However they are worded, all statements below give machine-learned estimates of the named method's results, not calculations or measurements. Some random noise has been added.

Checked the estimated HSE binding energy (positive if they attract) (between neutral defects) for Nb_{Si}–Ga_{Si} in silicon and got 1.0 eV.
Next is a complex of the Hf interstitial and the S interstitial in bixbyite In2O3 (Ia-3), where estimated HSE puts the binding energy of the complex (neutral pair from neutral constituents, isolated defects minus complex) at 2.81 eV.
In estimated HSE, the trapping energy (energy released when the neutral cluster binds one more neutral interstitial) associated with one Li atom in an interstitial position bound to a vacancy whose nearest neighbours include three Bi in diamond-cubic germanium is 0.6 eV.
The relaxed work of separation (impurity left on the energetically preferred surface) that estimated r²SCAN+rVV10 assigns to Ta(110) on rhombohedral trifluoride-structured AlF3(01-12) with 4.2 S atoms per square nanometre where the two meet (remark: this method failed a lab check: a work of adhesion's change between two substrates) is 1.0 J/m2.
With exchange and correlation described by estimated HSE, the binding energy (positive if they attract) (between neutral defects) for Na on Si's site next to Sr on Si's site in diamond cubic Si (Fd-3m) is 2.81 eV.
Estimated r²SCAN predicts the segregation energy (best interface site versus semiconductor bulk, negative values favour pile-up) for an extra H atom between lattice sites at the buried interface of VP4 (relaxed from COD 1536132)-covered SiGe(001) (remark: an idealized interface) to be -1.4 eV.
Estimated r²SCAN+rVV10 predicts the interfacial work of separation for the In(101)/rock salt-structured ZrC(110) stack with an amount of F equivalent to 0.60 ML between the layers (remark: this method has passed no lab check, and failed one on pairs that react) to be 1.8 J/m2.
The estimated HSE binding energy (positive if they attract) (between neutral defects) for the Hf-Ti pair (Hf(i)–Ti(i)) in zinc blende aluminum arsenide is 1.1 eV.
At the estimated HSE level, the binding energy (positive if they attract) (between neutral defects) for an yttrium–vacancy defect pair (YSc–VSc) in C-type O3Sc2 is 0.06 eV.
The estimated HSE functional places the E_bind for neutral pair from neutral constituents (> 0 is attractive) for S on Si's site next to W on Si's site in diamond cubic Si (Fd-3m) at 2.1 eV.
Applied to the dopant-decorated vacancy Si4V in diamond-cubic Ge (Fd-3m) with an interstitial W atom attached, estimated HSE gives the trapping energy (energy released when the neutral cluster binds one more neutral interstitial) as 4.2 eV.
For diamond cubic Si (Fd-3m) containing one Cr atom in an interstitial position attached to a dopant-vacancy complex of composition SeV, the sequential binding energy (energy with which the preformed neutral cluster holds one further neutral interstitial) at the estimated HSE level of theory is about 2.8 eV.
[estimated HSE] The association energy for neutral pair from neutral constituents (energy cost of separating the pair) for the boron-zinc pair (B_Al–Zn_i) in θ-Al2O3 (C2/m) is about 1.6 eV.
Estimated r²SCAN+rVV10 puts the work of separation for an interface holding an amount of O equivalent to 0.20 ML between Ag(001) and rock salt-structured TiN(001) (remark: this method has passed no lab check, and failed one on pairs that react) at 1.09 J/m2.
Density functional theory with estimated r²SCAN puts the energy of segregation (dopant at the optimal interface site minus dopant in the semiconductor) for the Ni interstitial at the interface that Si(110) forms with ZrB12 (remark: an idealized interface) at about -0.7 eV.
Method: estimated HSE; property: binding energy (positive if they attract) (between neutral defects); structure: Zrᵢ–Se(Ge) in zinc-blende SiGe (an ordered alloy); value: 1.04 eV.
We consider the fluorine-tantalum pair (F$_{i}$–Ta$_{i}$) in gallium antimonide (GaSb), for which the estimated HSE E$_b$ for neutral defects (positive means attraction) is about 1.2 eV.
